Compound, Symmetry, System, Functional, Remark, Result
As4 Mg1, P4_12_12, Te_{As} center, ML-hybrid DFT (HSE06), further charges may be stable, transition level ε(+/0) measured from the VBM 1.26 eV
ScSn2/InGaAs2(001) metal-semiconductor junction, -, -, ML-DFT (r2SCAN), -, areal energy density of the interface -0.09 J m-2
CaNb2S4, Pbcm, Ca vacancy, ML-hybrid DFT (HSE06), further charges may be stable, transition level ε(+/0) measured from the VBM 0.01 eV
B2 Li1 N1 O2, I-4m2, -, ML-DFT (r2SCAN), -, hole effective mass mp* 1.21 m_0
(101)-oriented ordered Sn0.5Ge0.5Se2 surface, I-4, -, ML-DFT (r2SCAN), -, γ_surf 0.38 J m-2
Cr9 Mn3 Pt3 Rh1, P2_12_12_1, -, ML-DFT (r2SCAN), -, plasma frequency 1.85 eV
VN(100)/1L GaTe junction, -, -, ML-r2SCAN+rVV10, -, unrelaxed W_sep 0.40 J m-2
Au2 Bi1 Sb4 Y2 Yb1, C2/m, -, ML-r2SCAN+rVV10, -, bulk modulus K 71 GPa
Cu1 Ga3 Ir1, C2/m, -, ML-DFT (r2SCAN), -, ΔEf -0.28 eV/atom
(001)-oriented O5 Pu1 Sr2 surface, C2/c, -, ML-r2SCAN+U, -, ionisation energy 4.12 eV
B2 Ca1 F8, C2/c, -, ML-r2SCAN+rVV10, -, electron band mass 0.72 m_0
Br11 Na1, P-1, -, ML-hybrid DFT (HSE06), -, predicted bandgap energy 2.43 eV
a-SiO2/a-HfO2 (oxide layer: 75% Ac + 25% Th), -, -, ML-DFT (r2SCAN), a learned potential made the glass; this method failed a lab check; the HfO2 is largely crystalline, Vth change -0.552 V
Cd1 Ni1 O2, C2/m, -, ML-DFT (r2SCAN), without LO-TO splitting, highest phonon wavenumber at q = 0 (without LO–TO splitting) 494 cm-1
TiC/Ge(110) metal-semiconductor junction, -, -, ML-r2SCAN with HSE06 band edges, this method failed a lab check, n-type SBH 0.46 eV
C4 Hf1 W3, R3m, -, ML-DFT (r2SCAN), -, ΔEf -0.29 eV/atom
SnHfS3, P4332, -, ML-DFT (r2SCAN), -, electron band mass 0.84 m_0
(111)-oriented In2 Ni1 surface, Fddd, -, ML-r2SCAN+rVV10, -, electron work function 4.18 eV
(0001)-oriented Cd1 N8 Na4 U3 surface, R-3m, from the bulk band edges, ML-DFT (r2SCAN), -, ionisation energy 1.89 eV
Fm-3m NiSi2(111) on Fm-3m Mg2Sn(110), -, -, ML-r2SCAN+rVV10, this method failed a lab check, work of separation 1.30 J m-2
a-Ti0.6Ge0.4O2/1L WS2 heterojunction, -, -, ML-r2SCAN with hybrid band edges, a learned potential made the glass; this method failed a lab check, "conduction band offset (CBO, Ti0.6Ge0.4O2 relative to WS2) 0.48 eV"
junction between ZnxCd1−xSe (x = 0.375) and In0.9375Al0.0625As0.375P0.625 grown on In0.5Ga0.5As(001), -, -, ML-HSE06 + SOC, this method failed a lab check, conduction-band offset (In0.9375Al0.0625As0.375P0.625 minus Zn0.375Cd0.625Se) 0.04 eV
Gd1 Li4 N13 Si8, P-4m2, -, ML-DFT (r2SCAN), without LO-TO splitting, highest phonon wavenumber at q = 0 (without LO–TO splitting) 1071 cm-1
Ir1 La4 O16 Ru1 Sc2, R3, -, ML-DFT (r2SCAN), -, predicted bandgap energy 0.47 eV